Surrogate-model predictions

{"compound": "3C-SiC", "system": "interstitial In atoms carrying total charge +1", "method": "surrogate HSE06", "migration barrier [eV]": 2.22}